Properties predicted by machine learning (not simulated directly).

| formula | symmetry | theory | result |
|---|---|---|---|
| Co4B3Pd5Pt14 | C2/m | ML-r²SCAN | spin polarization P at the Fermi energy -27 % |
| SrCo2GaN | Cmcm | ML-r²SCAN | Young's modulus E 145 GPa |
| GdYO3 | C2/c | ML-r2SCAN and HSE06 | IR intensity summed over all modes 4053 km/mol |
| SnSbSe3 | R-3 | ML-HSE06 | calculated density 5.52 g cm⁻³ |